Task: estimate the ML-r²SCAN result for Zr₃SiC₂ [P6₃/mmc, no. 194].
Answer: lowest Drude plasma frequency 4.19 eV

Q: What does ML-r²SCAN give for SrLa₂Au₂ [P4/mbm, no. 127]?
A: The lowest Drude plasma frequency is 2.63 eV.

Task: estimate the ML-r²SCAN result for W₂Ir [I4/mcm, no. 140].
Answer: lowest Drude plasma frequency 4.37 eV

Task: estimate the ML-r²SCAN result for Ca4YMg16Ga5Rh4 [P2/m].
Answer: lowest Drude plasma frequency 2.48 eV

Q: What does ML-r²SCAN give for Na₂ZnGe [Cmcm, no. 63]?
A: The lowest Drude plasma frequency is 0.45 eV.

Task: estimate the ML-r²SCAN result for La3RuIn5 [P-62m].
Answer: lowest Drude plasma frequency 2.31 eV

Task: estimate the ML-r²SCAN result for Mg3In4Sn2 [C2/c].
Answer: lowest Drude plasma frequency 5.40 eV

Task: estimate the ML-r²SCAN result for YTiZn4Ag11 [Fmmm].
Answer: lowest Drude plasma frequency 3.52 eV

Q: What does ML-r²SCAN give for Cr2Co3Ir3 [Pm]?
A: The lowest Drude plasma frequency is 3.45 eV.

Q: What does ML-r2SCAN+U give for Co2NiPt3Se4O2 [Cmcm]?
A: The lowest Drude plasma frequency is 0.97 eV.

Task: estimate the ML-r²SCAN result for Nb₉Co₂Ni₄Ag₁₆Mo₇ [R3m, no. 160].
Answer: lowest Drude plasma frequency 1.89 eV

Task: estimate the ML-r²SCAN result for ScOs₄Si₂ [P4₂/mnm, no. 136].
Answer: lowest Drude plasma frequency 2.51 eV